These calculated values have been blurred a little, so none is exact

crystal & space group & case & method & ε(0/+) − E$_v$ [eV] \\
\hline
monoclinic HfO2 & P21/c & Sn on Hf's site next to Sn on Hf's site & approximate HSE06 & -0.32 \\